ML-r2SCAN with HSE06 band edges gives an O self-interstitial in monoclinic NaLi₂AlO₃ [P2₁] (remark: further charges may be stable) a (0/−1) charge transition level above the VBM of 3.16 eV.
ML-r²SCAN predicts that orthorhombic CsPO₃ [Pma2] has an electronic dielectric permittivity εel (r2SCAN meta-GGA) of 2.34.
ML-r²SCAN predicts that tetragonal Li₃Tm₉In₆Si₂ [P-42₁m] has a shear modulus of elasticity of 40.6 GPa.
ML-r2SCAN+rVV10 predicts that ThTcF [R-3m] has a shear modulus of elasticity of 39.7 GPa.
ML-HSE06 + SOC predicts that In0.5625Ga0.4375As/AlAs0.8125Sb0.1875 on ZnSe(110) (remark: this method failed a lab check) has a valence-band edge of In₀.₅₆₂₅Ga₀.₄₃₇₅As above that of AlAs₀.₈₁₂₅Sb₀.₁₈₇₅ of 0.39 eV.
ML-PBEsol+U gives rhombohedral RbBa₃BiO₆ [R-3c] a static relative permittivity of 16.0.
ML-r²SCAN predicts that amorphous Sr53Si39Y8 oxide (remark: a learned potential made the glass) has an estimated E_gap (incl. tail states) of 4.11 eV.
ML-r2SCAN+rVV10 gives orthorhombic CsLiHfSe₃ [Cmcm] a shear modulus of elasticity of 22.1 GPa.
ML-r2SCAN+D3 predicts that Ge₄₆S₄₁Sb₄Si₉ glass (remark: a learned potential made the glass) has an estimated bandgap without tail states of 1.45 eV.
ML-r2SCAN with HSE06 band edges predicts that Ca₅Au₂ on SiGe (001) (remark: this method failed a lab check) has an n-type barrier height of 0.35 eV.
ML-r2SCAN+D3 gives As₃Ga₂₇Se₅₈Si₁₂ glass (remark: a learned potential made the glass) an estimated bandgap without tail states of 2.04 eV.
ML-HSE06 predicts that orthorhombic LiAuTe₂ [Pnnm] has an estimated bandgap of 0.66 eV.
ML-r2SCAN+rVV10 gives Si₀.₆₁Ge₀.₃₁Ba₀.₀₈O₁.₉₂ glass (remark: a learned potential made the glass) a density of 3.03 g/cc.
ML-r²SCAN gives glassy C₁₇Sr₈₃ (density 2.512 g/cm³) (remark: a learned potential made the glass) a total dielectric constant (electronic + ionic) of 14.7.
ML-r²SCAN predicts that tetragonal Ca₂Pt₄P₃ [I-4m2] has an electrical resistivity at 300 K of 94 micro-ohm cm.
ML-r2SCAN with hybrid band edges gives the amorphous Ta₀.₇Hf₀.₃O₂.₃₅/single-layer MoS₂ heterojunction (remark: a learned potential made the glass; this method failed a lab check) a conduction band offset (Ta₀.₇Hf₀.₃O₂.₃₅ minus MoS₂) of 1.38 eV.